About these data: all values are estimated by a machine-learned model of the named method and are neither calculated nor measured. Some random noise has been added.

Note on the Sb(0001)/KCl(001) (rock salt structure) interface after the addition of N at 6.2 atoms per nm² (remark: not checked against measurements): work of adhesion (energy per area to part the interface into relaxed surfaces, leaving the impurity where the energy is lower) with ML-estimated r2SCAN is 0.1 J/m2.
Density functional theory with ML-estimated HSE06 puts the pair binding energy (neutral charge states, negative if unbound) for the first-neighbour pair formed by the Na-on-Si substitution and In at a site normally held by Ge in SiGe (F-43m) at 1.9 eV.
Method: ML-estimated r2SCAN+rVV10; property: relaxed work of adhesion; structure: a film of K(110) on Ta-ended tungsten carbide-type TaN(0001) with a sheet density of 5.0e14 S atoms per cm² at the interface (remark: this method has passed no lab check, and failed one on pairs that react); value: 1.3 J/m2.
At the ML-estimated r2SCAN level, the best-site segregation energy (interface minus semiconductor interior) for the Zn (hcp)/Si(001) interface with the Zn interstitial (remark: an idealized interface) is -2.3 eV.
Within the ML-estimated r2SCAN approximation, the work of separation (relaxed, with the impurity staying on whichever surface gives the lower energy) for B-ended aluminium diboride-type ScB2(11-21) covered first with B impurities at 1.2e15 cm⁻² and then with Sb(0001) (remark: not checked against measurements) takes the value 0.2 J/m2.
In ML-estimated HSE06, the neutral complex binding energy associated with the Nb_Si substitutional defect directly beside Ba substituting for Si in silicon is 3.6 eV.
Our ML-estimated HSE06 estimate of the neutral binding energy (referenced to the two isolated neutral defects, positive if pairing is favoured) for a defect pair in ZnSe with a single Cr atom replacing Zn next to substitutional F on the Se site is about 0.56 eV.
In the ML-estimated HSE06 description of the nearest-neighbour configuration of a single Pt adatom and a single C atom replacing Te in monolayer MoTe2, the pair binding energy (energy of the isolated neutral defects minus that of the neutral pair) is 1.29 eV.
Property: neutral-pair binding energy (positive when the pair is more stable than its separate neutral parts); system: one Cu atom adsorbed on the sheet in the first coordination shell of a single Mo vacancy in monolayer MoS2; ML-estimated HSE06 value: 3.39 eV.
